1. Sr(001) on BaO-ended BaZrO3(001) (cubic perovskite structure): ML-r²SCAN+rVV10 with HSE06 band edges n-type Schottky barrier 0.23 eV
2. Ca (001) on SiO$_{2}$ (101) (α-cristobalite structure): ML-r²SCAN+rVV10 with HSE06 band edges n-type Schottky barrier 1.95 eV
3. CuZn (110) on NaTaO$_{3}$ (120) (orthorhombic perovskite type): ML-r²SCAN+rVV10 with HSE06 band edges n-type Schottky barrier 0.13 eV
4. Sn(100) on AlN(11−20) (wurtzite structure): ML-r²SCAN+rVV10 with HSE06 band edges n-type Schottky barrier 2.65 eV
5. Ta (110) on Si$_{3}$N$_{4}$ (0001) (α-silicon nitride structure): ML-r²SCAN+rVV10 with HSE06 band edges n-type Schottky barrier 3.62 eV
6. Cd(0001) on SrF2(110) (fluorite structure): ML-r²SCAN+rVV10 with HSE06 band edges n-type Schottky barrier 3.66 eV
7. La(001) on Nb2O5(100) (B-type pentoxide structure): ML-r²SCAN+rVV10 with HSE06 band edges n-type Schottky barrier 0.31 eV
8. Al$_{3}$Sc (111) on Li$_{3}$PO$_{4}$ (110) (lithiophosphate type): ML-r²SCAN+rVV10 with HSE06 band edges n-type Schottky barrier 4.00 eV
9. AgMg (110) on TiO2-terminated SrTiO$_{3}$ (001) (cubic perovskite type): ML-r²SCAN+rVV10 with HSE06 band edges n-type Schottky barrier 0.06 eV
10. Pd (111) on Si$_{3}$N$_{4}$ (0001) (α-silicon nitride structure): ML-r²SCAN+rVV10 with HSE06 band edges n-type Schottky barrier 4.38 eV
11. Pb (111) on SrMoO$_{4}$ (112) (scheelite type): ML-r²SCAN+rVV10 with HSE06 band edges n-type Schottky barrier 0.96 eV
12. CuAu (101) on BaO-terminated BaSnO$_{3}$ (001) (cubic perovskite type): ML-r²SCAN+rVV10 with HSE06 band edges n-type Schottky barrier 0.24 eV
13. Os (0001) on MgSiN$_{2}$ (100) (β-NaFeO2 type): ML-r²SCAN+rVV10 with HSE06 band edges n-type Schottky barrier 3.30 eV
14. Rh(001) on Li3PO4(110) (lithiophosphate structure): ML-r²SCAN+rVV10 with HSE06 band edges n-type Schottky barrier 4.75 eV
15. Sc (0001) on BaF$_{2}$ (111) (fluorite type): ML-r²SCAN+rVV10 with HSE06 band edges n-type Schottky barrier 1.54 eV
16. Ag(111) on YAlO3(100) (orthorhombic perovskite structure): ML-r²SCAN+rVV10 with HSE06 band edges n-type Schottky barrier 3.37 eV
17. In (101) on YTaO$_{4}$ ($\bar{1}$11) (M′-fergusonite type): ML-r²SCAN+rVV10 with HSE06 band edges n-type Schottky barrier 1.38 eV
18. Pb (111) on LaOCl (001) (matlockite type): ML-r²SCAN+rVV10 with HSE06 band edges n-type Schottky barrier 1.47 eV
19. CoAl(110) on Y2O3(110) (bixbyite structure): ML-r²SCAN+rVV10 with HSE06 band edges n-type Schottky barrier 2.26 eV
20. Hf (0001) on Ca-terminated CaZrO$_{3}$ (010) (orthorhombic perovskite type): ML-r²SCAN+rVV10 with HSE06 band edges n-type Schottky barrier 0.83 eV
21. Fe (110) on ZnF$_{2}$ (100) (rutile type): ML-r²SCAN+rVV10 with HSE06 band edges n-type Schottky barrier 1.75 eV
22. W(110) on Al2SiO5(101) (andalusite structure): ML-r²SCAN+rVV10 with HSE06 band edges n-type Schottky barrier 2.69 eV
23. Rh (001) on NaCl (001) (rock salt type): ML-r²SCAN+rVV10 with HSE06 band edges n-type Schottky barrier 2.67 eV
24. Cu$_{3}$Au (111) on Ta$_{3}$N$_{5}$ (110) (pseudobrookite type): ML-r²SCAN+rVV10 with HSE06 band edges n-type Schottky barrier 0.40 eV